| Crystal | Method | Remark | Volumetric mass density [g/cm3] |
|---|---|---|---|
| La₀.₃₉Zn₀.₂₇Al₀.₂₇Mg₀.₀₇Ox glass | ML-r²SCAN+rVV10 | a learned potential made the glass | 5.20 |
| non-crystalline Fe–Co–Hf (40 at.% Fe, 39 at.% Co and 21 at.% Hf) | ML-r2SCAN meta-GGA | a learned potential made the glass | 10.30 |